Rough figures, taken from calculations and perturbed at random.

We consider an amorphous Ti0.33(Si,Ge)0.67 contact to Si0.5Ge0.5 (sample 2) with one Ge atom in the film (site 1, coordinated to 1 Ti and 4 Ge) replaced by Sb, for which the approximate HSE06 + SOC segregation energy relative to the bulk is about -1.0 eV.
Method: approximate r2SCAN (VASP, relaxed); property: segregation energy relative to the bulk; structure: sample 4 of the contact of amorphous Co0.50Si0.50 on silicon with Si replaced by B at plane 3, site 1 (4 Si neighbours); value: -0.40 eV.
The segregation energy relative to the bulk for the Se dopant occupying Si site 3 in plane 1 of an amorphous Ti0.50Si0.50 contact to Si (4 Ti and 2 Si nearest neighbors, sample 14), according to approximate r2SCAN (VASP, relaxed, force limit: 0.01), is -1.55 eV.
Approximate HSE06 (VASP, unrelaxed) | the Se dopant occupying Si site 2 in plane 1 of an amorphous Ti0.50Si0.50 contact to Si (2 Ti and 3 Si nearest neighbors, sample 13) | segregation energy relative to the bulk | about -1.6 eV
This section concerns As for Si in plane 1 (site 1, with 1 Ti, 1 Ge and 2 Si as neighbours) at a contact of amorphous Ti0.50(Si,Ge)0.50 on Si0.5Ge0.5, sample 3, whose segregation energy relative to the bulk in approximate HSE06 + SOC is -1.4 eV.
Going by approximate HSE06 + SOC, the segregation energy relative to the bulk for an atom of sulfur inserted among 1 Ti and 4 Si neighbours in a void of the amorphous Ti0.50Si0.50 contact film on Si (sample no. 6, site no. 3) should be -1.8 eV.
Within approximate r2SCAN (VASP, relaxed), the segregation energy relative to the bulk for sample 11 of the Si/amorphous Ti0.50Si0.50 junction with Si replaced by Ga at site 1 of the film (neighbour shell of 6 Ti and 2 Si) comes to -0.6 eV.
Within the approximate r2SCAN (VASP, relaxed, k points: 4) approximation, the segregation energy relative to the bulk for sample 6 of the contact of amorphous Ti0.50Si0.50 on silicon with Si replaced by B at plane 4, site 1 (4 Si neighbours) takes the value about -0.7 eV.
Approximate r2SCAN (Ansatz, unrelaxed) predicts the segregation energy relative to the bulk for the Ga-doped a-Ti0.50(Si,Ge)0.50/Si0.5Ge0.5 contact (sample 4, dopant on Ge site 3 of the film, next to 4 Ti, 2 Ge and 1 Si) to be about -0.40 eV.
In this work, the segregation energy relative to the bulk for sample 2 of the contact of amorphous Co0.50Si0.50 on silicon with Si replaced by P at plane 4, site 3 (4 Si neighbours) at the approximate HSE06 (VASP, unrelaxed) level is about -0.55 eV.
The segregation energy relative to the bulk obtained with approximate r2SCAN (VASP, relaxed, k points: 4) for Ga for Si in plane 4 (site 1, with 2 Ge and 2 Si as neighbours) at a contact of amorphous Ti0.50(Si,Ge)0.50 on Si0.5Ge0.5, sample 17 is about -0.12 eV.
With approximate r2SCAN (VASP, relaxed), the segregation energy relative to the bulk for S in a void on the film side of the a-Ti0.50(Si,Ge)0.50/Si0.5Ge0.5 interface (sample 3, site 3, coordinated by 3 Ti, 3 Ge and 1 Si) is -2.16 eV.
This section concerns an atom of phosphorus inserted among 3 Ti and 3 Si neighbours in a void of the amorphous Ti0.50Si0.50 contact film on Si (sample no. 23, site no. 1), whose segregation energy relative to the bulk in approximate r2SCAN (VASP, relaxed) is -1.2 eV.
The approximate HSE06 (VASP, unrelaxed) result for the segregation energy relative to the bulk of Ga_Si at the a-Ti0.50(Si,Ge)0.50/Si0.5Ge0.5 contact (sample 4, plane 3, site 1, neighbours: 3 Ge, 1 Si) is about -0.9 eV.
We consider the Ga-doped a-Ti0.50(Si,Ge)0.50/Si0.5Ge0.5 contact (sample 11, dopant on Ge site 11 of the film, next to 5 Ti, 2 Ge and 1 Si), for which the approximate r2SCAN (VASP, relaxed, force limit: 0.01) segregation energy relative to the bulk is about -0.7 eV.
With approximate HSE06 + SOC, the segregation energy relative to the bulk for the Si0.5Ge0.5/amorphous Ti0.50(Si,Ge)0.50 contact (wide sample 4) with Ge replaced by In in atomic layer 1 (site 4, 3 Ti and 3 Si nearest neighbours) is -0.98 eV.
